These calculated values have been blurred a little, so none is exact.

Modelling the Si_i–Au_Si complex in silicon-I (remark: Au_Si–Si_i(0) has rearranged away from the named sites) with approximate HSE06, one finds that the metastable transition level below conduction band (0/-1) is about -0.3 eV.
Note that the approximate HSE06 metastable transition level below conduction band (+3/+2) for the Hf_In–C_O complex in bixbyite indium oxide (Ia-3) (remark: C_O–Hf_In(+2) has rearranged away from the named sites) is about 1.27 eV.
For the metastable transition level below conduction band (-2/-3) for the Li_Be–B_Be complex in bromellite (beryllium oxide), the approximate HSE06 value is about -0.1 eV.
Next is the Li_Ga–C_N complex in α-gallium nitride (remark: C_N–Li_Ga can rearrange into a lower defect), where approximate HSE06 puts the metastable transition level below conduction band (+1/0) at about 1.6 eV.
[approximate HSE06] The metastable transition level below conduction band (+3/+2) for the H_i–v_C complex in 3C-silicon carbide (F-43m) (remark: the atom fills the vacancy) is about 1.10 eV.
The value we adopt for the approximate HSE06 metastable transition level below conduction band (+5/+4) of C on O's site next to La on Zr's site in monoclinic ZrO2 (P21/c) (remark: the host may rearrange around C_O–La_Zr(+5); C_O–La_Zr(+5) may not be converged) is 2.20 eV.
Applied to the H_i–v_As complex in zinc-blende aluminum arsenide, approximate HSE06 gives the metastable transition level below conduction band (+1/0) as about 1.37 eV.
For the O_i–S_O complex in β-gallium oxide (remark: S_O–O_i(+2) has rearranged away from the named sites), the metastable transition level below conduction band (+2/+1) expected from approximate HSE06 is about 1.59 eV.
Result for the H_i–Si_Hf complex in HfSiO4 (hafnium silicate) (I41/amd) (remark: some electrons of Si_Hf–H_i(-3) may be the host's own), approximate HSE06 level, metastable transition level below conduction band (-2/-3): 1.09 eV.
For the Ga_Hf–Ga_Hf complex in HfZrO4 (HZO) (Pc, alloy with ordered site occupancy) (remark: some electrons of Ga_Hf–Ga_Hf(-4) may be the host's own), the metastable transition level below conduction band (-3/-4) at the approximate HSE06 level of theory is about 0.5 eV.
Using approximate HSE06, we find that the metastable transition level below conduction band (-3/-4) for the Si_La–F_O complex in hexagonal lanthanum oxide (P-3m1) is about 0.5 eV.
If approximate HSE06 is used for the H_i–Ge_Y complex in cubic yttrium oxide, the resulting metastable transition level below conduction band (-2/-3) is 0.30 eV.
Note on the Si_Hf–Si_Hf complex in HfZrO4 (HZO) (Pc, alloy with ordered site occupancy) (remark: some electrons of Si_Hf–Si_Hf(-2) may be the host's own): metastable transition level below conduction band (-1/-2) with approximate HSE06 is 0.98 eV.
Using approximate HSE06, we find that the metastable transition level below conduction band (+4/+3) for C on O's site next to W on Hf's site in monoclinic HfO2 (P21/c) (remark: the host may rearrange around C_O–W_Hf(+4); C_O–W_Hf can rearrange into a lower defect) is 3.72 eV.
We report the approximate HSE06 metastable transition level below conduction band (-1/-2) for C on N's site next to Ge on Al's site in wurtzite AlN (P63mc) as 0.70 eV.
